crystal, symmetry, system, method, remark, result
Al6Co3Ru2Pt, "P4mm, tetragonal", -, ML-r2SCAN, -, bulk modulus 193 GPa
CaFeCo2As3O12, "I41cd, tetragonal", -, ML-r2SCAN+U and HSE06, -, static dielectric constant 12.0
B9Co6Fe79Si6 amorphous alloy, -, -, ML-r2SCAN, a learned potential made the glass, formation energy 0.03 eV/atom
a-Ga0.47Si0.47Lu0.06OxNy (N/(N+O) = 0.07), -, -, ML-r2SCAN+rVV10, a learned potential made the glass, Young's modulus 88 GPa
amorphous Ti0.8Gd0.2O1.9 gate dielectric on 4H-SiC, -, -, ML-r2SCAN with hybrid band edges, a learned potential made the glass; this method failed a lab check, electron barrier -0.43 eV
Mg2La deposited on Si(110), -, -, ML-r2SCAN, -, interface energy -0.20 J/m²
Ga2Ge7, "P-6m2, hexagonal", -, ML-r2SCAN, -, formation energy 0.06 eV per atom
R-3m Ge4As2Te7(0001) on R-3 CrGeTe3(0001), -, -, ML-r2SCAN+rVV10 with HSE06 band edges, -, valence offset (film less substrate) 0.53 eV
YCo12Si6, "R-3m, rhombohedral", -, ML-r2SCAN, -, shear modulus 93 GPa
amorphous HfO2 with a V3Ga metal gate, -, -, ML-r2SCAN, a learned potential made the glass; this method failed a lab check, effective work function 3.87 eV
Rb4CdSb2, "R-3m, rhombohedral", -, ML-r2SCAN+rVV10, -, hole mass 2.87 m_e
Cs2Ca3SnP4, "Cm, monoclinic", -, ML-HSEsol, -, electronic permittivity 5.68
NbFeSn(101) slab, "Pnma, orthorhombic", -, ML-r2SCAN, -, work function 4.36 eV
Pb(111)–MoSSe monolayer (Se side down) interface, -, -, ML-r2SCAN+rVV10, -, unrelaxed work of separation 0.42 J/m²
C2H6S2, "P3m1, trigonal", -, ML-r2SCAN+rVV10, -, hole mass 3.4 m_e
R-3 BiI3(0001) on P42/nmc HgI2(001), -, -, ML-r2SCAN+rVV10, this method failed a lab check, work of separation 0.17 J/m²
a-Al0.63B0.2Ti0.11Mg0.06O1.525, -, -, ML-r2SCAN+rVV10, a learned potential made the glass, Young's modulus 128 GPa
LaNiGe2, "I-42m, tetragonal", -, ML-r2SCAN, -, plasma frequency 3.88 eV
Pt2FeMg, Fm-3m, (110) surface, an ML model of the study of adsorption in HSE06+D4 (starting from r2SCAN+rVV10's structures), -, adsorption energy of H by HSE06+D4 -0.71 eV
"junction between Ge0.25Si0.75 and Ge0.40625Si0.59375, strained to Ge (001)", -, -, ML-HSE06 + spin-orbit coupling, this method failed a lab check, hole barrier from the first layer into the second -0.08 eV
SrMg2Ni2, "P-3m1, trigonal", -, ML-r2SCAN, -, plasma frequency 4.26 eV
Ga7BO12, "P-1, triclinic", "hydrogen interstitial, in the growth regime where the defect forms most readily", ML-r2SCAN with HSE06 band edges, further charges may be stable, formation energy with Fermi level in mid gap 0.04 eV
Si9H7NO2, "P21, monoclinic", -, ML-HSE06, -, predicted band gap 2.72 eV
"Ti3SiC2 deposited on Si(111), with segregated Ga", -, -, ML-r2SCAN, -, interface energy 0.42 J/m²